Surrogate-model predictions

[ML-predicted DFT-HSE06] baddeleyite-type HfO2, complex formed by Ca incorporated on the Hf sublattice and the Fe interstitial (remark: shallow levels aren't counted): double donor level (2+/+) above Ev = 1.15 eV
[ML-predicted DFT-HSE06] HfZrO4 (Pc), Ca on Hf's site next to a vacancy of Zr, an ordered alloy (remark: shallow levels aren't counted): transition level (4-/6-) above Ev = 2.4 eV
[surrogate DFT-HSE06] m-ZrO2, complex formed by Mn incorporated on the Zr sublattice and the Li interstitial (remark: shallow levels aren't counted): triple donor level (3+/2+) above Ev = 0.39 eV
[ML-DFT-HSE06] diamond cubic Si (Fd-3m), Al on Si's site next to Zn on Si's site (remark: shallow levels aren't counted): acceptor level (0/-) above Ev = 0.28 eV